These calculated values have been blurred a little, so none is exact

## BN, F interstitial with charge +1, zinc-blende
approximate r2SCAN results
remark: r2SCAN's barrier changed by +0.38 eV from the smaller supercell to the larger, so it may not be converged in the cell's size
hopping barrier for long-range diffusion (in all three dimensions): 1.71 eV

## tetragonal SrTiO3, Ag interstitial in the +2 charge state, unpaired electrons: 1
approximate HSE06 results
long-range migration barrier (in all three dimensions): 2.01 eV

## Al2O3 (C2/m), Be substituting Al and migrating via a Al vacancy in the -4 charge state, θ-phase
approximate r2SCAN results
remark: The guest and the vacancy have formal charges of one sign, so they may repel, and be kept together only by the definition
kinetic barrier to long-range diffusion (along [0 1 0]): 1.9 eV

## anatase TiO2, Mn(i)^+3, unpaired electrons: 4
approximate r2SCAN results
migration barrier (in all three dimensions): 1.45 eV

## BAs (F-43m), diffusing Ru interstitials in the 0 charge state, zinc-blende, unpaired electrons: 2
approximate r2SCAN results
long-range migration barrier (in all three dimensions): 2.48 eV

## ordered crystalline InGaZnO<sub>4</sub>, interstitial vanadium diffusion, charge state +4, unpaired electrons: 1
approximate hybrid DFT (HSE06) results
remark: In r2SCAN a form with the displaced host atom further from the guest, or the host further rearranged, lies up to 0.4 eV below the lowest compact form
energy barrier for migration along [0 1 0]: 1.02 eV

## GaP (F-43m), interstitial O atom in the 0 charge state, zinc-blende
approximate r2SCAN results
migration barrier (in all three dimensions): 2.58 eV

## ZnTe (F-43m), interstitial iron diffusion, zinc-blende, charge 0, unpaired electrons: 2
approximate HSE06 results
remark: The search reached its limit of time before it had tried every likely hop, so a lower path is likelier than usual; By HSE06's final energies the form with 4 unpaired electrons is 0.06 eV lower, but its own barrier failed a test
activation energy for migration (in all three dimensions): 0.8 eV

## WSe2 (P63/mmc), Si migration by the interstitial mechanism, bulk 2H, charge 0
approximate r2SCAN results
migration barrier (within the (0 0 1) plane): 1.65 eV

## wurtzite ZnO, Ru_i(+3), unpaired electrons: 1
approximate r2SCAN results
remark: The search reached its limit of time before it had tried every likely hop, so a lower path is likelier than usual
kinetic barrier to long-range diffusion (in all three dimensions): 1.33 eV

## In2O3 (Ia-3), interstitial Cl atom in charge state +1, bixbyite
approximate r2SCAN results
migration barrier (in all three dimensions): 1.67 eV

## GeO2, interstitial F atom, q = -1, rutile
approximate HSE06 results
energy barrier for diffusion (excluding formation) (along [0 0 1]): 0.3 eV

## CdTe (F-43m), Ca interstitial [+2], zinc-blende
approximate r2SCAN results
migration barrier (in all three dimensions): 1.03 eV

## SiC (P63mc), Fe migration by the interstitial mechanism, 4H, charge 0, unpaired electrons: 2
approximate HSE06 results
migration barrier (within the (0 0 1) plane): 1.89 eV

## HfZrO4 (Pc), diffusing Pt interstitials in the 0 charge state, ordered ferroelectric
approximate r2SCAN results
rate-limiting migration barrier (along [1 0 0]): 1.24 eV

## WS2 (P63/mmc), migration of interstitial Ga, bulk 2H, charge +1
approximate HSE06 results
remark: r2SCAN's barrier changed by -0.15 eV from the smaller supercell to the larger, so it may not be converged in the cell's size
migration barrier (within the (0 0 1) plane): 1.94 eV

## ordered zinc blende InGaAs₂, interstitial vanadium diffusion, q = +2, unpaired electrons: 3
approximate r²SCAN results
migration energy barrier Em parallel to the (0 0 1) plane: 1.2 eV

## ZrO2 (P21/c), interstitial As atom [+5], monoclinic
approximate HSE06 results
migration enthalpy (along [1 0 1]): 2.68 eV

## zinc-blende AlAs, Ar in interstitial configuration in the 0 charge state
approximate r2SCAN results
hopping barrier for long-range diffusion (in all three dimensions): 1.06 eV

## SiGe, Cu_int in charge state +1, ordered zinc-blende
approximate r2SCAN results
remark: The lowest form's or the saddle's largest moves, in the smaller cell and then in HSE06, add up to over 0.8 Å, so HSE06's value is less sure
migration barrier (in all three dimensions): 0.19 eV

## hafnon, HfSiO4, Zn atom at an interstitial site, q = +2
approximate r2SCAN results
diffusion barrier (along [0 0 1]): 0.12 eV

## wurtzite GaN, Ru interstitial in the +2 charge state
approximate HSE06 results
remark: At the highest saddle the closed shell isn't the lowest electronic state; If the spin changes on the way, to 2 unpaired electrons, the barrier in r2SCAN could be as low as 2.25 eV; If the spin changes on the way, to 2 unpaired electrons, the barrier in HSE06 could be as low as 2.46 eV
migration barrier (within the (0 0 1) plane): 2.69 eV

## hexagonal La2O3, mobile interstitial Au [+1]
approximate r2SCAN results
migration barrier (within the (0 0 1) plane): 0.64 eV

## ZrSiO4 (I41/amd), Br_i in charge state -1, zircon-type
approximate HSE06 results
remark: In r2SCAN a form with the displaced host atom further from the guest, or the host further rearranged, lies up to 1.1 eV below the lowest compact form
migration barrier (along [0 0 1]): 0.39 eV